The (201) surface plane of ferrous tantalate (space group Pnma) was studied in ML-r²SCAN, where its ionization potential equals 4.46 eV.

The (021) surface plane of Al<sub>4</sub>CdAs<sub>3</sub>PSe (space group Pmc2<sub>1</sub>) was studied in ML-r²SCAN, where its ionization potential equals 5.69 eV.

Within ML-r2SCAN+rVV10, the (11-23) surface of La2SnI2 (space group R-3m) is found to have an ionization potential of 4.14 eV.

Within ML-r2SCAN+rVV10, the (100) surface plane of NbLi<sub>3</sub>Se<sub>4</sub> (space group P-43m) is found to have an ionization potential of 5.01 eV.